1L SnS/Ti(10-11) was studied in ML-r2SCAN+rVV10, where its unrelaxed separation energy per unit area equals 4.85 J m-2. Within ML-r2SCAN+rVV10, amorphous Sb64Ga28Mo8 oxide (remark: a learned potential made the glass) is found to have a density ρ of 5.63 g cm⁻³.